These notes report only estimates from a machine-learned model of what the named methods would give, not calculations or measurements. Some random noise has been added.

For the binding energy (positive if they attract) (between neutral defects) of the Au–La complex (Au_C–La_C) in C (carbon) (Fd-3m), surrogate HSE06 yields about 1.23 eV.
The binding energy (positive if they attract) (between neutral defects) that surrogate HSE06 assigns to the molybdenum-lanthanum pair (Mo_B–La_B) in hexagonal boron nitride is 1.96 eV.
Result for an interstitial Mo atom next to a substitutional Na impurity at the Al site in B3 aluminum arsenide, surrogate HSE06 level, Eb for neutral pair from neutral constituents (energy cost of separating the pair): 2.82 eV.
As for Y(0001) deposited over zirconium at a coverage of 1.11 ML on rock salt-structured HfC(001) (remark: this method has passed no lab check, and failed one on pairs that react), the relaxed work of separation (impurity left on the energetically preferred surface) with surrogate r2SCAN+rVV10 comes out at about 2.4 J m⁻².
The work of separation (relaxed separated slabs minus the joined interface, per unit area, with the impurity on its preferred side) obtained with surrogate r2SCAN+rVV10 for a layer of Pd(001) on a substrate of Si3N4(0001) (β-silicon nitride type) with titanium at 0.30 monolayer coverage sandwiched between them (remark: this method failed its lab check) is about 2.7 J m⁻².
With exchange and correlation described by surrogate r2SCAN, the segregation energy per atom (most stable interface position minus a position inside the semiconductor) for one zinc atom in an interstitial position in the interfacial region of amorphous Nb2O5/Si(001) (remark: an idealized interface; a learned potential made the glass) is -1.5 eV.
Evaluating the total vacancy-dopant binding energy for a vacant site bordered by two N and one Sb in substitutional positions in elemental silicon-I (remark: all defects neutral) with surrogate HSE06 gives 6.6 eV.
The predicted binding energy of the complex (isolated defects minus complex) for neutral pair from neutral constituents for substitutional silicon paired with substitutional vanadium in germanium, using surrogate HSE06, is 0.14 eV.
In this work, the binding energy of the complex (neutral defects, positive = bound) for a defect pair of H substituting for O and Se substituting for O in antiferrodistortive strontium titanate at the surrogate HSE06 level is 0.4 eV.
When the Ag(001)/rutile-structured IrO2(100) stack with a sheet density of 7.1e14 oxygen atoms per cm² between the layers (remark: not checked against measurements) is treated with surrogate r2SCAN, the work of separation (relaxed, with the impurity staying on whichever surface gives the lower energy) is 1.5 J m⁻².
With exchange and correlation described by surrogate r2SCAN, the work of separation after relaxation for an overlayer of TiN(001) on C40-structured TaSi2(10-11) with 7.2e14 atoms/cm² of boron at the buried interface (remark: not checked against measurements) is 0.99 J m⁻².
[surrogate r2SCAN] The bulk-to-interface transfer energy (dopant energy at the best interface site minus that in the semiconductor) for VGe2 on Si(001) with an extra titanium atom between lattice sites at the interface (remark: an idealized interface) is -1.3 eV.
The relaxed work of separation for a layer of Ba(110) on a substrate of N-terminated antiperovskite-structured Ti3AlN(001) with carbon at an areal density of 9.6 nm^-2 sandwiched between them (remark: not checked against measurements), according to surrogate r2SCAN, is about 2.1 J m⁻².
The short answer is that the surrogate r2SCAN best-site segregation energy for an interface between Sc5Pb3 (relaxed from COD 2310215) and Ge(001) containing the phosphorus-on-Ge substitution (remark: an idealized interface) is -1.2 eV.
The surrogate r2SCAN+rVV10 relaxed separation work for an interface holding 7.5 atoms of silicon per square nanometre between RuAl(110) and WC-terminated ζ-Fe2N-structured W2C(110) (remark: this method has passed no lab check, and failed one on pairs that react) is about 3.7 J m⁻².
